Estimates for ideal, clean interfaces

{"compound": "TiSi2(001) [Cmcm]/AuZn(110) [Pm-3m] stack", "method": "ML-r2SCAN+rVV10", "interfacial work of separation [J/m²]": 2.14}
{"compound": "MgBe2N2(0001) [P-3m1]/SrCl2(111) [Fm-3m] stack", "method": "ML-r2SCAN+rVV10", "interfacial work of separation [J/m²]": 0.26}
{"compound": "Nb3B2(100) [P4/mbm]/PtO2(110) [Pnnm] stack", "method": "ML-r2SCAN+rVV10", "remark": "this method failed a lab check: work of separation", "interfacial work of separation [J/m²]": 5.4}
{"compound": "R-3m RbSmSe2(0001) on Fm-3m PbSe(100)", "method": "ML-r2SCAN+rVV10", "interfacial work of separation [J/m²]": 0.23}
{"compound": "LaPb3(100) [Pm-3m]/Mg2SiO4(010) [Pnma] stack", "method": "ML-r2SCAN+rVV10", "remark": "this method failed a lab check: work of separation", "interfacial work of separation [J/m²]": 1.38}
{"compound": "MnSb(10-10) [P63/mmc]/AgAlO2(10-10) [P63/mmc] stack", "method": "ML-r2SCAN+rVV10", "remark": "this method failed a lab check: work of separation", "interfacial work of separation [J/m²]": 0.7}
{"compound": "TaTe4(110) [P4/mcc]/Pr2O3(01-11) [P-3m1] stack", "method": "ML-r2SCAN+rVV10", "remark": "this method failed a lab check: work of separation", "interfacial work of separation [J/m²]": 0.68}
{"compound": "Ni3P(110) [I-4]/PrHg(110) [Pm-3m] stack", "method": "ML-r2SCAN+rVV10", "interfacial work of separation [J/m²]": 2.48}
{"compound": "Fd-3m PrMg2(100) on Pm-3m Sc3InN(100)", "method": "ML-r2SCAN+rVV10", "interfacial work of separation [J/m²]": 2.2}
{"compound": "LiI(110) [Fm-3m]/CsPbBr3(110) [Pm-3m] stack", "method": "ML-r2SCAN+rVV10", "interfacial work of separation [J/m²]": 0.3}
{"compound": "P4/nmm BaZrN2(001) on F-43m LiAlGe(110)", "method": "ML-r2SCAN+rVV10", "interfacial work of separation [J/m²]": 0.86}
{"compound": "LaCu2(10-11) [P6/mmm]/GeS(100) [Pnma] stack", "method": "ML-r2SCAN+rVV10", "remark": "this method failed a lab check: work of separation", "interfacial work of separation [J/m²]": 1.38}
{"compound": "Pt3Sn(111) on SnO2-ended BaSnO3(001) (cubic perovskite structure)", "method": "ML-r2SCAN+rVV10", "remark": "this method failed a lab check: a work of adhesion's change between two substrates", "interfacial work of separation [J/m²]": 1.6}
{"compound": "Zn(0001) [P63/mmc]/Ba4Sb2O(001) [I4/mmm] stack", "method": "ML-r2SCAN+rVV10", "remark": "this method failed a lab check: work of separation", "interfacial work of separation [J/m²]": 0.95}
{"compound": "LaCd(111) [Pm-3m]/Fe4N(111) [Pm-3m] stack", "method": "ML-r2SCAN+rVV10", "interfacial work of separation [J/m²]": 2.87}
{"compound": "Cmcm Zr3AlN(021) on Pm-3m LaPb3(100)", "method": "ML-r2SCAN+rVV10", "interfacial work of separation [J/m²]": 2.27}
{"compound": "CaP(10-10) [P-62m]/AlInP2(100) [P-4m2] [zincblende (110)] stack", "method": "ML-r2SCAN+rVV10", "interfacial work of separation [J/m²]": 1.2}
{"compound": "HoMg(110) [Pm-3m]/ZrMo2(100) [Fd-3m] stack", "method": "ML-r2SCAN+rVV10", "interfacial work of separation [J/m²]": 3.16}
{"compound": "Co(100) [Fm-3m]/Ge2Sb2Te5(0001) [P-3m1] stack", "method": "ML-r2SCAN+rVV10", "remark": "this method failed a lab check: work of separation", "interfacial work of separation [J/m²]": 1.71}
{"compound": "PaN(100) [Fm-3m]/PrHg(110) [Pm-3m] stack", "method": "ML-r2SCAN+rVV10", "interfacial work of separation [J/m²]": 1.6}
{"compound": "Pm-3m ScRh3(111) on P6222 NbGe2(0001)", "method": "ML-r2SCAN+rVV10", "interfacial work of separation [J/m²]": 4.47}
{"compound": "Fd-3m NdMg2(111) on P6/mmm VB2(10-11)", "method": "ML-r2SCAN+rVV10", "interfacial work of separation [J/m²]": 2.79}
{"compound": "Cu2ZnSnS4(001) [I-4]/BaWO4(112) [I41/a] stack", "method": "ML-r2SCAN+rVV10", "interfacial work of separation [J/m²]": 0.75}
{"compound": "BaO2(001) [I4/mmm]/K2UO4(001) [I4/mmm] stack", "method": "ML-r2SCAN+rVV10", "interfacial work of separation [J/m²]": 0.35}